Estimates, from a fitted model

Columns: ML-estimated band gap [eV]; ML-estimated θ_D [kelvins]; ML-estimated compression modulus [GPa]; ML-estimated volume per atom [Å³]; ML-estimated thermal conductivity [W/m·K]
Al0.08Ga0.92P | 2.27 443 86 20.3 30.6
Ag0.1Pb0.9Se | 0.39 159 48.7 28.0 0.57
LiRe3(FeO3)4 | 0.42 433 161 10.77 4.04
Sn0.98Cu0.02O2 | 3.82 546 210 11.81 70
Cu0.881Ga5.534Al0.01Se7.575 (P-42m) | 1.83 250 47.2 23.7 3.01
As0.06In1.94Se3 | 1.73 181 32.1 28.1 1.13
Sb4GeSe7 | 0.79 202 42.7 26.2 0.73
Tl2Zn3Cr8Te4Se12 | 0.86 226 62 22.8 1.54
Fe5Cu2BiO11 | 1.45 460 167 10.79 4.13
Y3In5Se12 | 1.50 213 47.7 26.4 0.98
K0.01Tl0.99DyS2 | 2.01 208 48.6 25.8 1.22
RbEuCl3 | 3.05 181 22.7 32.9 1.08
NaCd1.9Sn0.1O4 | 2.67 314 81 13.37 1.95
TeAg2O4 | 2.08 210 80 14.01 1.51
Cs2NaInSe3 | 2.70 143 17.6 35.0 0.482
CaAsS3 | 2.56 277 36.5 23.0 1.35